Surrogate-model predictions

[ML-r2SCAN+rVV10] Fm-3m Co2FeAl(111) on Fm-3m LiH(100) (remark: this method failed a lab check: work of separation): work of separation = 1.5 J/m²
[ML-r2SCAN+rVV10] Ti(0001)/CoSi(001) stack (remark: this method has passed no lab check, and failed one on pairs that react): work of separation = 4.6 J/m²